Machine-learning estimates, not calculations

At the ML-estimated r2SCAN+rVV10 level, P6/mmm YSi2(10-10) on I-42m Cu2CdSnTe4(001) (remark: this method failed a lab check: work of separation) shows a work of separation W_sep of 0.86 J m-2.
According to ML-estimated r2SCAN+rVV10, a P6_3/mmc WS2(0001)/P6_3mc CdS(0001)B junction has a work of separation W_sep of 0.35 J m-2.
According to ML-estimated r2SCAN+rVV10, a P6/mmm YGa2(0001)/Pnma Pt2Ge3(100) junction has a work of separation W_sep of 3.32 J m-2.
At the ML-estimated r2SCAN+rVV10 level, a Pm-3m ScAl3(100)/P6_3/mmc Zr3Al3C5(0001) junction shows a work of separation W_sep of 2.25 J m-2.
According to ML-estimated r2SCAN+rVV10, a P6/mmm LaZn5(11-21)/Pbam Ca2SnO4(010) junction (remark: this method failed a lab check: work of separation) has a work of separation W_sep of 1.96 J m-2.
At the ML-estimated r2SCAN+rVV10 level, an Ibam V6Si5(010)/P2/c ScTaO4(010) junction (remark: this method failed a lab check: work of separation) shows a work of separation W_sep of 1.26 J m-2.
According to ML-estimated r2SCAN+rVV10, a P6_3/mmc BN(0001)/P-3m1 Li2CeP2(0001) junction has a work of separation W_sep of 0.37 J m-2.
At the ML-estimated r2SCAN+rVV10 level, a Fm-3m NaCl(100)/I-4m2 KGa3(112) junction shows a work of separation W_sep of 0.28 J m-2.
At the ML-estimated r2SCAN+rVV10 level, Ru(0001) on LiYF4(101) (scheelite structure) (remark: this method failed a lab check: a work of adhesion's change between two substrates) shows a work of separation W_sep of 0.59 J m-2.
According to ML-estimated r2SCAN+rVV10, a Fm-3m Rh(100)/Fm-3m Tl2PtCl6(100) junction (remark: this method failed a lab check: work of separation) has a work of separation W_sep of 0.97 J m-2.
According to ML-estimated r2SCAN+rVV10, the X1 oxyorthosilicate-structured La2SiO5(100)/CuPd(110) interface (remark: this method failed a lab check: a work of adhesion's change between two substrates) has a work of separation W_sep of 1.1 J m-2.
According to ML-estimated r2SCAN+rVV10, a Cmmm BiTi8O7(010)/Fm-3m MgSe(100) junction (remark: this method failed a lab check: work of separation) has a work of separation W_sep of 0.77 J m-2.
At the ML-estimated r2SCAN+rVV10 level, a P4_2/mnm IrO2(110)/I-42d SiO2(001) junction (remark: this method failed a lab check: work of separation) shows a work of separation W_sep of 2.3 J m-2.
At the ML-estimated r2SCAN+rVV10 level, I4/mmm TiGa3(001) on F-43m TbNiSb(110) (remark: this method failed a lab check: work of separation) shows a work of separation W_sep of 2.28 J m-2.
At the ML-estimated r2SCAN+rVV10 level, Fm-3m Au(110) on Fm-3m TiN(100) shows a work of separation W_sep of 1.55 J m-2.
At the ML-estimated r2SCAN+rVV10 level, the C49-structured HfSi2(111)/Tl(0001) interface (remark: this method has passed no lab check, and failed one on pairs that react) shows a work of separation W_sep of 1.24 J m-2.